Estimated by a model fitted to DFT

| Formula | Functional | Work of separation [J/m²] |
|---|---|---|
| PbSe(100)/RbF(100) | ML-predicted r2SCAN+rVV10 | 0.3 |